{"compound": "hexagonal gallium(III) antimonide (GaSb)", "space_group": "P6₃mc, hexagonal", "system": "neutral vacant Ga site (Va_Ga), Ga-rich", "method": "ML-r²SCAN+rVV10", "energy of formation [eV]": 1.90}
{"compound": "trigonal Li₇Pt₂Bi₃", "space_group": "P3̄m1, trigonal", "method": "ML-r²SCAN+D4", "heat of formation [eV/atom]": -0.54}
{"compound": "crystalline YNbC₂ on top of amorphous zirconia", "method": "ML-DFT-r2SCAN", "remark": "a learned potential made the glass", "unrelaxed work of separation [J/m²]": 2.96}
{"compound": "nickel(001)/magnesium aluminate (001) (spinel type) interface", "method": "ML-r²SCAN+rVV10 with HSE06 band edges", "n-type barrier height [eV]": 3.18}
{"compound": "amorphous N₂₃W₆₆Y₁₁", "method": "ML-DFT-r2SCAN", "remark": "a learned potential made the glass", "energy of formation from the elements [eV/atom]": -0.01}
{"compound": "monoclinic MgCdS₂", "space_group": "Cm, monoclinic", "method": "ML-DFT-HSE06", "predicted VBM–CBM gap [eV]": 3.13}
{"compound": "orthorhombic BaGa₄O₇", "space_group": "Pmn2₁, orthorhombic", "system": "Mg-for-Ga substitution (Mg_Ga), defect formation energy minimized over growth conditions", "method": "ML-r²SCAN with HSE06 band edges", "remark": "further charges may be stable", "formation energy with the Fermi level at midgap [eV]": 1.21}
{"compound": "orthorhombic Y₄Cu₃Ga", "space_group": "Pmm2, orthorhombic", "method": "ML-DFT-r2SCAN", "plasma frequency ω_p [eV]": 3.02}
{"compound": "Ba3W2O9", "space_group": "C2/c", "method": "ML-DFT-r2SCAN", "static dielectric constant": 33.6}
{"compound": "triclinic C₃₄H₃₂N₄O₈Zn₂", "space_group": "P1̄, triclinic", "method": "ML-DFT-HSE06", "predicted VBM–CBM gap [eV]": 3.83}
{"compound": "In₀.₃₁₂₅Al₀.₆₈₇₅As₀.₄₃₇₅P₀.₅₆₂₅/AlₓGa₁₋ₓAs (x = 0.375) heterostructure on a (001) GaAs substrate", "method": "ML-HSE06+SOC", "remark": "this method failed a lab check", "valence-band offset (In₀.₃₁₂₅Al₀.₆₈₇₅As₀.₄₃₇₅P₀.₅₆₂₅ minus Al₀.₃₇₅Ga₀.₆₂₅As) [eV]": -0.39}
{"compound": "tetragonal Ba₂CuIn₇(112) slab", "space_group": "P4̄m2, tetragonal", "method": "ML-DFT-r2SCAN", "work function Φ [eV]": 3.58}
{"compound": "crystalline BaMo on amorphous Al2O3 with 2 O/nm² between them", "method": "ML-DFT-r2SCAN", "remark": "a learned potential made the glass", "unrelaxed work of separation [J/m²]": 2.38}
{"compound": "orthorhombic Cs₄RbBr₅", "space_group": "Immm, orthorhombic", "system": "paired Cs-on-Rb and Rb-on-Cs antisites, charge: 0", "method": "ML-r²SCAN+rVV10", "close anti-site pair energy [eV]": -0.12}
{"compound": "monolayer WSSe (S side down) on Nb2CS2", "method": "ML-r²SCAN+rVV10 with HSE06 band edges", "remark": "this method failed a lab check", "n-type barrier height [eV]": 1.51}
{"compound": "hafnium(101̄0) [P6₃/mmc]/tungsten disulfide (0001) [P6₃/mmc] interface", "method": "ML-r²SCAN+rVV10", "remark": "this method failed a lab check", "work of interfacial separation [J/m²]": 1.77}
{"compound": "bilayer PdPS", "method": "ML-r²SCAN+rVV10", "remark": "this method failed a lab check", "interlayer separation energy [J/m²]": 0.440}
{"compound": "Cs5O2", "space_group": "C2/c", "method": "ML-r²SCAN+rVV10", "heat of formation [eV/atom]": -1.01}
{"compound": "tetragonal CaPd₂Si₂", "space_group": "P4/nmm, tetragonal", "method": "ML-DFT-r2SCAN", "heat of formation [eV/atom]": -0.76}
{"compound": "cubic Ga₃AlAs₄", "space_group": "P4̄3m, cubic", "system": "Eu-for-Ga substitution (Eu_Ga)", "method": "ML-DFT-HSE06", "remark": "further charges may be stable", "acceptor level (0/−1) above E_v [eV]": 0.72}
{"compound": "tetragonal YLiSrF₆", "space_group": "P4₂/m, tetragonal", "method": "ML-DFT-r2SCAN", "shear modulus G [GPa]": 30.0}
{"compound": "monoclinic C₁₂H₈Cu₂N₄S₃", "space_group": "P2/c, monoclinic", "method": "ML-DFT-r2SCAN", "electronic part of the relative permittivity at the r²SCAN level": 3.93}
{"compound": "cubic Ti₃InN(100) slab", "space_group": "Pm3̄m, cubic", "method": "an ML model of the study of adsorption in HSE06+D4 (starting from r²SCAN's structures)", "HSE06+D4 adsorption energy of hydrogen [eV]": -0.93}
{"compound": "In₀.₉₃₇₅Al₀.₀₆₂₅As₀.₈₇₅Sb₀.₁₂₅/InₓAl₁₋ₓAs (x = 0.25) heterostructure on a (001) ZnTe substrate", "method": "ML-HSE06+SOC", "remark": "this method failed a lab check", "conduction-band offset (In₀.₂₅Al₀.₇₅As minus In₀.₉₃₇₅Al₀.₀₆₂₅As₀.₈₇₅Sb₀.₁₂₅) [eV]": 0.88}
{"compound": "BeGa2Se4", "space_group": "I-4", "method": "ML-DFT-r2SCAN", "electronic part of the relative permittivity at the r²SCAN level": 6.71}
{"compound": "rhombohedral Ge₃P₈Se₆S₂₁", "space_group": "R3̄m, rhombohedral", "method": "ML-HSE06+D3", "heat of formation [eV/atom]": -0.21}
{"compound": "orthorhombic HgMg₂Te₃", "space_group": "Imm2, orthorhombic", "system": "temperature: 300", "method": "ML-DFT-r2SCAN", "lattice contribution to the thermal conductivity at 300 K (directional average, single isotope per element, r2SCAN + BTE) [W/m·K]": 1.76}
{"compound": "rhombohedral NiSn(BO₃)₂", "space_group": "R3̄, rhombohedral", "system": "vacant B site (Va_B)", "method": "ML-r²SCAN with HSE06 band edges", "remark": "further charges may be stable", "donor level (+1/0) above E_v [eV]": 2.12}
{"compound": "tetragonal MgBeO₂", "space_group": "I4̄2d, tetragonal", "method": "ML-r²SCAN, quasi-harmonic to first order", "mean linear thermal expansion coefficient at 300 K from r2SCAN [ppm/K]": 5.1}
{"compound": "bilayer CdBr2", "method": "ML-r²SCAN+rVV10", "remark": "this method failed a lab check", "interlayer separation energy [J/m²]": 0.185}
{"compound": "LiZnAgO2", "space_group": "Aea2", "method": "ML-DFT-r2SCAN", "m_e* [m_e]": 0.46}
{"compound": "monolayer MoS2 on Zr(0001)", "method": "ML-r²SCAN+rVV10 with HSE06 band edges", "remark": "this method failed a lab check", "n-type barrier height [eV]": 0.80}